ML estimates (not simulated directly)

ML-r²SCAN run on BeCaBr4(103) (space group I4_1/a) finished: surface energy per unit area = 0.17 J/m²
ML-r²SCAN run on Ga3Ta2Zr4C4(11-22) (space group P-6m2) finished: surface energy per unit area = 2.01 J/m²
ML-r²SCAN run on YB12(211) (space group Fm-3m) finished: surface energy per unit area = 2.94 J/m²
ML-r²SCAN run on IrTh3O8(111) (space group Pca2_1) finished: surface energy per unit area = 1.21 J/m²